Sc2Sn2Al4B (I4/mmm, #139) by ML-r2SCAN meta-GGA => ΔE_f with SOC -0.28 eV per atom
CsMgZrBS5 (C2/c, #15) by ML-r2SCAN meta-GGA => ΔE_f with SOC -1.44 eV per atom
Re7B3 (P63mc, #186) by ML-r2SCAN meta-GGA => minimum Drude plasma frequency over polarization directions 2.79 eV
C5H4ClNO3S (P21/c, #14) by ML-r2SCAN+rVV10 shifted to the HSE06 gap => long-wavelength Δn 0.29
Zr3In (Pmmn, #59) by ML-r2SCAN meta-GGA => bandgap calculated with spin–orbit coupling (SOC) 0.00 eV
Sr2Co8Ge2As7O35 (C2, #5) by ML-r2SCAN+U shifted to the HSE06 gap => long-wavelength Δn 0.064
Cs2CoMgF6 (P4/mmm, #123) by ML-r2SCAN shifted to the HSE06 gap => static refractive index n(0) 1.529
Ca3Pt4Cr4 (Immm, #71) by ML-r2SCAN meta-GGA => product of bulk resistivity and mean free path (ρ_0λ) along the optimal axis 21.8 ×10⁻¹⁶ Ω m²